Estimates, from a fitted model

ML-estimated ΔH_f [eV per atom]:
ErYO3 (Pnma) | -3.9
Yb2SnBr2 | -1.6
YP2 | -1.2
Nd2Mn2O7 | -2.9
Cu12P4S13 | -0.32
Si0.0103Ge1.0197Te | -0.23
SeSi15 | -0.08
Y6O11 | -3.6
TbSeBr | -2.1
FSn | -1.7
LiSrN | -0.60
Ce2Cu2O5 | -2.5
Cr2TiO8 | -2.0
FeTeHO3 | -1.2
LuSnTe29Mo10Pd2 | -0.33
VCr2 | -0.01